# Approximate values from a learned model for materials that may not exist (not first-principles results)

We ran ML-r²SCANh on triclinic Be<sub>8</sub>Cu<sub>21</sub>As<sub>3</sub>O<sub>32</sub> [P-1, No. 2] and found that its high-frequency relative permittivity is 5.12.
When a titanium substitutional on zinc in tetragonal NaZnP [P4/nmm, No. 129] is calculated with ML-DD-RSH-CAM (remark: further charges may be stable), the trap level E<sub>t</sub> − E<sub>v</sub> (+/0) is 0.91 eV.
When amorphous Si31Ge28S35Sb6 is calculated with ML-r²SCAN+D3 (remark: a learned potential made the glass), the formation energy per atom is -0.18 eV per atom.
We ran ML-r2SCAN meta-GGA on Hf3VRh2 [P4/mmm] and found that its intraband plasma frequency is 3.12 eV.
When a-Al<sub>0.55</sub>Si<sub>0.45</sub>O<sub>1.34</sub>N<sub>0.26</sub> is calculated with ML-r2SCAN meta-GGA (remark: a learned potential made the glass), the dielectric constant κ (static) is 7.03.
When monoclinic C<sub>4</sub>H<sub>12</sub>N<sub>2</sub>MgO<sub>6</sub>S<sub>2</sub> [P2<sub>1</sub>/c, No. 14] is calculated with ML-r²SCAN+rVV10, the effective hole mass is 8.1 m_0.
When W<sub>87</sub>Ti<sub>13</sub> amorphous alloy (at.%) is calculated with ML-r2SCAN meta-GGA (remark: a learned potential made the glass), the formation energy per atom is 0.35 eV per atom.
When monoclinic ZnAl<sub>2</sub>Se<sub>4</sub> (zinc aluminum selenide) [Pm, No. 6] (300 K) is calculated with ML-r²SCAN+rVV10, the isotopically pure κ<sub>ph</sub> is 8.1 W m-1 K-1.
We ran ML-r2SCAN meta-GGA on rhombohedral La<sub>2</sub>Y<sub>4</sub>ScFe<sub>4</sub>B<sub>13</sub> [R-3m, No. 166] and found that its estimated E<sub>gap</sub> is 0.00 eV.
When tin(100) (I4<sub>1</sub>/amd) on a HoTl(110) (Pm-3m) substrate is calculated with ML-r²SCAN+rVV10 (remark: this method failed a lab check), the work of separation (WoS) is 1.59 J/m².
We ran ML-r2SCAN meta-GGA on the orthorhombic ZnHgInPN<sub>4</sub>(210) surface [Pna2<sub>1</sub>, No. 33] and found that its ionization energy is 5.28 eV.
We ran ML-r²SCAN+rVV10 on Sb(0001) on O-ended PtCoO2(0001) (delafossite structure) (remark: this method failed a lab check) and found that its interfacial cleavage energy is 1.62 J/m².